Surrogate-model predictions for materials that may not exist (not simulated directly).

We ran ML-r²SCAN on a (201) slab of Pd4Sc5 (space group Cmce) and found that its workfunction is 3.4 eV.
We ran ML-r²SCAN on Rh4HgIn2MgY (space group P4/mmm) and found that its Drude plasma frequency is 3.9 eV.
We ran ML-r²SCAN+rVV10 on SnHfSe3 (space group Pnma) and found that its electron effective mass is 0.7 m_e.
We ran an ML model of a dielectric-dependent hybrid + spin-orbit coupling on β-Al1.25Ga0.75O3/β-Al0.75In0.25GaO3 on β-Al0.75In0.5Ga0.75O3(001) (remark: this method failed a lab check) and found that its valence band offset E_v(β-Al1.25Ga0.75O3) − E_v(β-Al0.75In0.25GaO3) is -0.1 eV.
When Ti3ScTh3Gd2O12 (space group C2/c) is calculated with ML-r²SCAN+U, the E_f is -3.5 eV atom⁻¹.
We ran ML-r²SCAN on a film of Sr5Ge3 on indium phosphide (001) and found that its specific interfacial energy is -0.8 J/m².
When a (100) slab of InLa3Se6 (space group Cmc21) is calculated with ML-r²SCAN+rVV10, the γ_surf is 0.7 J/m².
When ZrCr2ZnSe6 (space group I41/amd) is calculated with ML-r²SCAN+rVV10, the m_h* is 1.0 m_e.
When ScSb3O9 (space group P21/m) is calculated with ML-r²SCAN, the average lattice thermal conductivity κ_L at 300 K without isotope scattering (Boltzmann transport equation, r2SCAN) is 18 W/m·K.
We ran ML-r²SCAN on Ga6IrMg2 (space group P-3m1) and found that its E_f is -0.2 eV atom⁻¹.
When BiU2N2 (space group I4/mmm) is calculated with ML-r²SCAN, the Drude plasma frequency is 1.8 eV.
We ran ML-r²SCAN+U on CoGa2CrSb2O12 (space group P1) and found that its shear modulus G is 97 GPa.